Calculated results with some random noise added

Task: estimate the approximate HSE06 result for one Sc atom in place of a host Ga atom in the first coordination shell of the Li interstitial in α-GaN.
Answer: neutral-state association energy 0.03 eV

Task: estimate the approximate HSE06 result for the 1NN complex of Al occupying one Zr site with a single Ga atom replacing Hf in Hf0.5Zr0.5O2 in hafnia's polar orthorhombic form, with Hf and Zr in alternate (001) planes (remark: some electrons of Al_Zr–Ga_Hf(-4) may be the host's own; the host may rearrange around Al_Zr–Ga_Hf(-4); some electrons of Ga_Hf(-3) may be the host's own; the host may rearrange around Ga_Hf(-3)).
Answer: binding energy (positive if they attract) (Al_Zr(-1) + Ga_Hf(-3) → Al_Zr–Ga_Hf(-4)) 0.07 eV

Task: estimate the approximate HSE06 result for Nb on Zr's site next to interstitial H in monoclinic ZrO2.
Answer: binding energy of the 0 complex 0.41 eV

Task: estimate the approximate HSE06 result for a single Na atom replacing Sn directly beside an empty O lattice site in α-SnO.
Answer: pair binding energy for a Fermi level at the conduction band's bottom -0.13 eV

Task: estimate the approximate HSE06 result for a complex of magnesium substituting for hafnium and scandium substituting for hafnium in monoclinic HfO2 (remark: the host may rearrange around Mg_Hf–Sc_Hf(+1); the host may rearrange around Mg_Hf(+1)).
Answer: binding energy of the +1 complex 0.38 eV

Q: What does approximate HSE06 give for Be occupying one B site as a nearest neighbour of Si at a site normally held by B in zinc-blende BN?
A: The equilibrium binding energy at mid-gap is 0.73 eV.

Task: estimate the approximate HSE06 result for a complex of F in place of one O atom and substitutional Hf on the Ga sublattice in monoclinic Ga2O3.
Answer: binding energy of the pair in charge state +2 -0.83 eV

Task: estimate the approximate HSE06 result for interstitial lithium beside gold substituting for silicon in diamond cubic Si.
Answer: binding energy (positive if they attract) (Au_Si(-1) + Li_i(+1) + e⁻ → Au_Si–Li_i(-1)) 0.63 eV

Task: estimate the approximate HSE06 result for the Al-on-Si substitution and the O_i defect side by side in β-Si3N4.
Answer: binding energy (positive if they attract) (Al_Si(-1) + O_i(0) → Al_Si–O_i(-1)) 0.35 eV

Q: What does approximate HSE06 give for the Mg_In-Zr_In pair in c-In2O3?
A: The fixed-charge binding energy (q = 0) is 0.59 eV.

Q: What does approximate HSE06 give for B at a Ge site paired with a Ge vacancy in SiGe, ordered as zinc blende (the real alloy is random) (remark: B_Ge–v_Ge(0) can rearrange into a lower defect; v_Ge(0) can rearrange into a lower defect)?
A: The fixed-charge binding energy (q = 0) is 0.46 eV.

Task: estimate the approximate HSE06 result for a nearest-neighbor pair of Sn in place of one C atom and a N_C substitution in diamond.
Answer: binding energy of the -1 complex 2.4 eV

Task: estimate the approximate HSE06 result for the Ag_Zn-H_i complex in wurtzite ZnO (space group P63mc).
Answer: binding energy for Ag_Zn(0) + H_i(+1) → Ag_Zn–H_i(+1) 0.75 eV

Q: What does approximate HSE06 give for the F_O substitutional defect paired with the La-on-Hf substitution at nearest-neighbour distance in hafnon, HfSiO4?
A: The binding energy, neutral complex from neutral partners is 6.22 eV.

Task: estimate the approximate HSE06 result for the F_O-Sn_Ga complex in InGaZnO4 (space group P2/m) (an ordered alloy).
Answer: binding energy associated with F_O(+1) + Sn_Ga(+1) + 2 e⁻ → F_O–Sn_Ga(0) -0.53 eV

Q: What does approximate HSE06 give for O on As's site next to Sn on Ga's site in zinc-blende GaAs?
A: The equilibrium binding energy at mid-gap is 0.66 eV.

Q: What does approximate HSE06 give for F substituting for O paired with Y substituting for Al at nearest-neighbour distance in corundum (Al2O3)?
A: The neutral complex dissociation energy is 0.92 eV.

Task: estimate the approximate HSE06 result for Hf occupying one Si site paired with the P_Si substitutional defect at nearest-neighbour distance in α-quartz SiO2 (remark: Hf_Si–P_Si(-1) has rearranged away from the named sites; the host may rearrange around Hf_Si–P_Si(-1)).
Answer: binding energy associated with Hf_Si(0) + P_Si(-1) → Hf_Si–P_Si(-1) 1.27 eV

Q: What does approximate HSE06 give for a complex of substitutional Al on the Zn site and a single Na atom replacing Zn at nearest-neighbour separation in zinc-blende ZnS (space group F-43m)?
A: The pair binding energy (Al_Zn(+1) + Na_Zn(-1) → Al_Zn–Na_Zn(0)) is 0.69 eV.